Calculated results with some random noise added

When a C atom occupying an O lattice site neighboring an Y atom occupying a Hf lattice site (CO–YHf) in monoclinic hafnium oxide is calculated with approximate HSE, the pair binding energy ((C_O–Y_Hf)⁰ from C_O⁺¹ + Y_Hf⁻¹, positive = bound) is 0.66 eV.

We ran approximate HSE on a Si atom occupying a Ga lattice site neighboring a Zr atom occupying a Ga lattice site (SiGa–ZrGa) in monoclinic gallium oxide and found that its pair binding energy (neutral defects, positive = bound) is -0.25 eV.

When C on O's site next to F on O's site in alpha-Al2O3 [R-3c] is calculated with approximate HSE, the pair binding energy ((C_O–F_O)⁺³ from C_O⁺² + F_O⁺¹, positive = bound) is -0.41 eV.

We ran approximate HSE on a C atom occupying a B lattice site neighboring a vacant B site (CB–VB) in boron nitride [F4̄3m] and found that its pair binding energy (neutral defects, positive = bound) is 4.97 eV.

When an O-on-N antisite defect neighboring a vacant N site (ON–VN) in disilicon dinitride oxide [Cmc2₁] is calculated with approximate HSE (remark: v_N can rearrange into a lower defect), the pair binding energy ((O_N–Va_N)⁻¹ from O_N⁰ + Va_N⁻¹, positive = bound) is 1.28 eV.

We ran approximate HSE on Li on Al's site next to Mg on Al's site in wurtzite AlN [P63mc] and found that its pair binding energy ((Li_Al–Mg_Al)⁻³ from Li_Al⁻² + Mg_Al⁻¹, positive = bound) is -1.49 eV.

We ran approximate HSE on Al on Si's site next to Si on C's site in 4H-SiC [P63mc] and found that its pair binding energy ((Al_Si–Si_C)⁺¹ from Al_Si⁰ + Si_C⁺¹, positive = bound) is 1.56 eV.

When a B atom occupying a Ge lattice site neighboring a F interstitial defect (B_Ge–Fᵢ) in zincblende GeSi (an ordered alloy) is calculated with approximate HSE (remark: B_Ge–F_i(0) can rearrange into a lower defect; B_Ge–F_i can rearrange into a lower defect; F_i(+1) can rearrange into a lower defect; F_i can rearrange into a lower defect), the pair binding energy (Fermi energy at the valence band edge, positive = bound) is 0.81 eV.

When a C atom occupying a S lattice site neighboring an O atom occupying a S lattice site (CS–OS) in 2H-tungsten disulfide is calculated with approximate HSE (remark: C_S–O_S(-1) has its parts in two layers), the pair binding energy ((C_S–O_S)⁻¹ from C_S⁻¹ + O_S⁰, positive = bound) is 0.19 eV.

We ran approximate HSE on substitutional As neighboring substitutional S (AsGe–SGe) in germanium and found that its pair binding energy (Fermi energy at mid-gap, positive = bound) is 1.02 eV.

We ran approximate HSE on a C atom occupying an O lattice site neighboring a Hf atom occupying an In lattice site (CO–HfIn) in cubic indium oxide (remark: C_O–Hf_In(+2) has rearranged away from the named sites) and found that its pair binding energy ((C_O–Hf_In)⁺² from C_O⁺² + Hf_In⁺¹ + e⁻, positive = bound) is -0.57 eV.

When a vacancy of Zn next to a vacancy of Zn in wurtzite ZnO [P63mc] is calculated with approximate HSE, the pair binding energy ((Va_Zn–Va_Zn)⁻³ from Va_Zn⁻² + Va_Zn⁻¹, positive = bound) is 0.24 eV.

We ran approximate HSE on a Nb atom occupying a Zr lattice site neighboring a H interstitial defect (Nb_Zr–Hᵢ) in monoclinic zirconia [P2₁/c] and found that its pair binding energy (Fermi energy at the conduction band edge, positive = bound) is -0.13 eV.

When a Ge atom occupying a Si lattice site neighboring a N atom occupying an O lattice site (GeSi–NO) in α-quartz silica is calculated with approximate HSE, the pair binding energy (Fermi energy at the valence band edge, positive = bound) is 0.26 eV.

When the Ge–vacancy pair (GeSi–VSi) in silicon is calculated with approximate HSE (remark: the host may rearrange around Ge_Si–v_Si(-2); the host may rearrange around v_Si(-2)), the pair binding energy ((Ge_Si–Va_Si)⁻² from Ge_Si⁰ + Va_Si⁻², positive = bound) is 0.13 eV.

When Al on Ga's site next to Mn on Ga's site in wurtzite GaN [P63mc] is calculated with approximate HSE, the pair binding energy (Fermi energy at the valence band edge, positive = bound) is -0.03 eV.